{"compound": "TiOs/O-terminated diamond(100)", "method": "ML-r²SCAN", "interfacial energy [J m⁻²]": -4.4}
{"compound": "BrF3", "space_group": "R-3c", "system": "interstitial F", "method": "ML-DD-RSH-CAM", "remark": "further charges may be stable", "(1-/0) defect level above the top of the valence band [eV]": 3.7}
{"compound": "amorphous In80W15Nb5 oxide", "method": "ML-r²SCAN+rVV10", "remark": "a learned potential made the glass", "formation energy E_f [eV per atom]": -1.9}
{"compound": "PmO", "space_group": "Fm-3m", "method": "ML-r²SCAN+rVV10", "shear modulus of elasticity [GPa]": 80}
{"compound": "Zr8Sc", "space_group": "P6/mmm", "system": "(0001) facet", "method": "ML-LDA", "surface energy per unit area [J m⁻²]": 1.9}
{"compound": "AlBeNa3Si2Se8", "space_group": "R-3", "system": "(0001) facet, from the bulk band edges", "method": "ML-r²SCAN", "VBM depth below vacuum [eV]": 5.4}
{"compound": "amorphous Al0.77Mg0.23OxNy (N/(N+O) = 0.26)", "method": "ML-r²SCAN+rVV10", "remark": "a learned potential made the glass", "Young's modulus [GPa]": 164}
{"compound": "amorphous Ge30As14S56", "method": "ML-HSE", "remark": "a learned potential made the glass", "estimated band gap (tail states excluded) [eV]": 2.6}
{"compound": "Ga3LaCaS7", "space_group": "P21", "system": "substitutional Na on the Ca site (Na(Ca)), in the growth that favours it most", "method": "ML-r²SCAN with HSE06 band edges", "remark": "further charges may be stable", "ΔHf (EF = E_VBM + Eg/2) [eV]": -0.1}
{"compound": "InGaP (In fraction 0.875)/GaPSb (Sb fraction 0.75), (001) orientation, at the in-plane lattice constant of InAs0.125P0.875", "method": "ML-HSE06 + SOC", "remark": "this method failed a lab check", "VBO (In0.875Ga0.125P − GaP0.25Sb0.75) [eV]": -0.9}
{"compound": "Sn", "space_group": "R-3m", "system": "dilute Pt solute", "method": "ML-r²SCAN+rVV10", "solution enthalpy referenced to the pure solute element [eV]": -0.1}
{"compound": "Fe3Si(111)/hexagonal CdS(10-10)", "method": "ML-r²SCAN+rVV10 with HSE06 band edges", "remark": "this method failed a lab check", "electron barrier height [eV]": 0.2}
{"compound": "Ba2Th2TiNiN6", "space_group": "P1", "method": "ML-r²SCAN", "electron band mass [m₀]": 1.7}
{"compound": "RhCu7Ga16Sm8", "space_group": "P63/m", "system": "(0001) facet", "method": "ML-RPBE", "RPBE adsorption energy of OH [eV]": -1.3}
{"compound": "HgCuSbSe3", "space_group": "P213", "method": "ML-r²SCAN+rVV10", "mean linear CTE at room temperature [×10⁻⁶ K⁻¹]": 16}
{"compound": "MgPb2Se3", "space_group": "Pnma", "method": "ML-r²SCAN and r²SCAN+rVV10", "total (electronic + ionic) dielectric constant": 35}
{"compound": "In0.125Al0.3125Ga0.5625N/In0.3125Al0.4375Ga0.25N, (0001) orientation, at the in-plane lattice constant of Al0.6875Ga0.3125N", "method": "ML-HSE06 + SOC", "remark": "this method failed a lab check", "VBO (In0.125Al0.3125Ga0.5625N − In0.3125Al0.4375Ga0.25N) [eV]": -0.2}
{"compound": "R-3m LiPb(10-11) on Fm-3m CaO(100)", "method": "ML-r²SCAN+rVV10 with HSE06 band edges", "remark": "this method failed a lab check", "electron barrier height [eV]": 1.7}
{"compound": "PtP2", "space_group": "C2/c", "system": "P diffusion via vacancies, path: the easiest", "method": "ML-r²SCAN on a learned potential's paths", "migration barrier [eV]": 1.5}
{"compound": "amorphous BaO-doped Nb2O5 (19.8 mol% BaO)", "method": "ML-r²SCAN+rVV10", "remark": "a learned potential made the glass", "formation energy E_f [eV per atom]": -2.9}
{"compound": "ordered Ba0.5Sr0.5NaBO3", "space_group": "P21", "system": "(010) facet, from the bulk band edges", "method": "ML-r²SCAN", "VBM depth below vacuum [eV]": 4.9}
{"compound": "SrTiO3(100)/AlNbO4(20-1) heterostructure", "method": "ML-r²SCAN+rVV10 with HSE06 band edges", "VBO (SrTiO3 − AlNbO4) [eV]": 0.0}
{"compound": "Ca3SO6", "space_group": "R3", "method": "ML-r²SCAN", "total (electronic + ionic) dielectric constant": 12}
{"compound": "KGeBS4", "space_group": "P21", "system": "neutral S vacancy, S-rich", "method": "ML-r²SCAN+rVV10", "energy of formation [eV]": 1.4}
{"compound": "GaCoMn2N", "space_group": "C2/m", "method": "ML-r²SCAN", "estimated bandgap energy [eV]": 0.0}
{"compound": "ordered Ba0.5Ca0.5O", "space_group": "Pnma", "system": "Ca vacancy (V(Ca))", "method": "ML-r²SCAN with HSE06 band edges", "remark": "further charges may be stable", "(0/1+) defect level above the top of the valence band [eV]": 0.4}
{"compound": "ordered Mg0.25Hg0.25Cd0.5Se", "space_group": "I-42m", "system": "substitutional La on the Hg site (La(Hg))", "method": "ML-DD-RSH-CAM", "remark": "further charges may be stable", "(0/1+) defect level above the top of the valence band [eV]": 2.1}
{"compound": "amorphous SiO2/Li2O-doped TeO2 (12.8 mol% SiO2 and 7 mol% Li2O)", "method": "ML-r²SCAN with HSE06's shift", "remark": "a learned potential made the glass; this method failed a lab check", "estimated E_Tauc [eV]": 3.7}
{"compound": "amorphous Sb39Se37Ge24", "method": "ML-r²SCAN", "remark": "a learned potential made the glass", "static k value": 28}
{"compound": "crystalline MoRe/Al2O3 gate stack", "method": "ML-r²SCAN", "remark": "a learned potential made the glass; this method failed a lab check", "effective gate work function φm,eff [eV]": 4.4}
{"compound": "amorphous La2O3-Nb2O5 (31 mol% Nb2O5, balance La2O3)", "method": "ML-r²SCAN with HSE06's shift", "remark": "a learned potential made the glass; this method failed a lab check", "estimated E_Tauc [eV]": 4.7}
{"compound": "amorphous As93Mg7 oxynitride with 16% N", "method": "ML-HSE", "remark": "a learned potential made the glass", "estimated E_gap (incl. tail states) [eV]": 3.6}